Machine-learning estimates, not calculations

Formula; Functional; Remark; Work of separation [J/m²]
Ta4N5(100) [I4/m] grown on BaMg2P2(10-11) [P-3m1]; surrogate r2SCAN+rVV10; this method failed a lab check: work of separation; 1.32
copper indium diselenide (110) [I-42d] grown on lanthanum oxyselenide (0001) [P-3m1]; surrogate r2SCAN+rVV10; -; 0.56